{"formula": "CaHI(001) [P4/nmm] deposited on ScAl3N4(010) [Cm] [wurtzite (11-20)]", "xc": "ML-r2SCAN+rVV10 with HSE06 band edges", "valence band offset of CaHI with respect to ScAl3N4 [eV]": -0.86}
{"formula": "TlScSeO", "sg": "R3m, no. 160", "xc": "ML-DFT-r2SCAN", "enthalpy of formation [eV/atom]": -2.03}
{"formula": "GeSi2Se6", "sg": "Fdd2, no. 43", "case": "(120) surface", "xc": "ML-r2SCAN+rVV10", "surface formation energy [J/m2]": 0.49}
{"formula": "W–Cr metallic glass (50 at.% W and 50 at.% Cr)", "xc": "ML-DFT-r2SCAN", "remark": "a learned potential made the glass", "density ρ [g cm⁻³]": 14.01}